Estimated by a model fitted to DFT

ML-estimated HSE06 run on monoclinic hafnium dioxide in P2_1/c, W-Br pair (WHf–BrO) (remark: shallow levels aren't counted) finished: transition level below conduction band (+1/0) = 1.33 eV